Surrogate-model predictions

At the ML-predicted r2SCAN+rVV10 level, Cmcm TaB(111) on Pa-3 PdSb2(111) shows a work of separation of 2.96 J m-2.
According to ML-predicted r2SCAN+rVV10, TiRu (100) on Nb2B3 (111) has a work of separation of 4.32 J m-2.
At the ML-predicted r2SCAN+rVV10 level, CaMg2Bi2 (10-11) on RbAgO (110) shows a work of separation of 0.61 J m-2.
According to ML-predicted r2SCAN+rVV10, Sb (0001) on Ga (111) has a work of separation of 0.71 J m-2.
At the ML-predicted r2SCAN+rVV10 level, Im-3m Fe(100) on Cmcm Hf3AlN(021) shows a work of separation of 4.81 J m-2.
At the ML-predicted r2SCAN+rVV10 level, Hf3Ge2 (111) on Nb3B2 (100) shows a work of separation of 3.87 J m-2.
According to ML-predicted r2SCAN+rVV10, WN (0001) on RbLaS2 (10-14) (remark: this method failed a lab check: work of separation) has a work of separation of 1.56 J m-2.
At the ML-predicted r2SCAN+rVV10 level, TiW (111) [bcc (111)] on Au (111) shows a work of separation of 3.94 J m-2.